Machine-learned estimates follow: all values approximate what the named method would give, and none is a calculation or measurement. Some random noise has been added.

If surrogate r2SCAN is used for one Bi atom in place of a host Si atom at the interface between Ni3Sb and Si(111) (remark: an idealized interface), the resulting segregation energy (minimum dopant energy over interface sites minus its energy within the semiconductor) is about -1.0 eV.
The surrogate r²SCAN+rVV10 result for the relaxed adhesion energy (work per area to split the interface, minimized over which surface keeps the impurity) of PdCoO2(01-12) (delafossite structure) covered first with 1.3e15 atoms/cm² of S and then with Ru(0001) (remark: this method has passed no lab check, and failed one on pairs that react) is 0.8 J/m^2.
The interstitial detachment energy (cost of moving the added interstitial far from the cluster, all species neutral) obtained with surrogate HSE06 for the defect in diamond cubic Si (Fd-3m) made by adding the C_i defect to a single AlV defect is about 5.8 eV.
At the surrogate r2SCAN level, the work of separation for Ag(001) on CaF2(111) (fluorite structure) with an amount of Cl equivalent to 0.45 ML where the two meet (remark: not checked against measurements) is 0.2 J/m^2.
At the surrogate HSE06 level, the E_bind (neutral pair from neutral constituents, energy released on pairing) for B at an interstitial site complexed with Co at an interstitial site (B_i–Co_i) in rutile (TiO2) is -0.8 eV.
Evaluating the minimum segregation energy (interface minus semiconductor interior, at the most favourable site) for P on the Si sublattice located at the SiGe(001)/NbSi2 boundary (remark: an idealized interface) with surrogate r2SCAN gives -1.3 eV.
[surrogate r²SCAN+rVV10] The relaxed separation energy per unit area for a layer of Ag(111) on a substrate of InTaO4(010) (wolframite structure) with 1.0e15 atoms/cm² of Cl sandwiched between them (remark: this method failed a lab check: a work of adhesion's change between two substrates) is 0.28 J/m^2.
Checked the surrogate HSE06 pair binding energy (energy cost of separating the pair) for neutral pair from neutral constituents for B on Ga's site next to Cr on Ga's site in zinc-blende GaAs (F-43m) and got 0.6 eV.
The table lists the surrogate HSE06 Eb (energy released on pairing) for neutral pair from neutral constituents for Ba at the Ge position neighboring a N interstitial defect in zinc-blende Si0.5Ge0.5 (alloy with ordered site occupancy) as 2.52 eV.
Question: For the Hf_i defect at the Si(111) face beneath a layer of ScNiSi (remark: an idealized interface), what is the interface segregation energy (lowest-energy interface site minus semiconductor bulk site) in surrogate r2SCAN? Answer: -0.6 eV.
Our surrogate HSE06 estimate of the E_b (isolated defects minus complex) for neutral pair from neutral constituents for the complex formed by substitutional tin and a nickel interstitial in diamond cubic Si is about 0.03 eV.
According to surrogate r²SCAN+rVV10, the impurity-modified work of separation for a layer of Ag(111) on a substrate of WSi2(001) (molybdenum disilicide structure) with P at 1/2 monolayer coverage sandwiched between them (remark: this method has passed no lab check, and failed one on pairs that react) equals 0.9 J/m^2.
Surrogate r2SCAN puts the segregation energy (minimum dopant energy over interface sites minus its energy within the semiconductor) for the C_Si substitutional defect at the buried interface of YSn3 (relaxed from COD 4343790)-covered SiGe(001) (remark: an idealized interface) at -0.3 eV.
Estimated segregation energy (best interface site versus semiconductor bulk, negative values favour pile-up) for an interstitial Cr atom at the junction of LaGe and Si(001) (remark: an idealized interface) (surrogate r2SCAN): -2.0 eV.
This section concerns an interstitial Hf atom added to a single Te2V defect in diamond cubic elemental silicon, whose attachment energy (one extra neutral interstitial joining a neutral cluster, positive if bound) in surrogate HSE06 is about 2.2 eV.
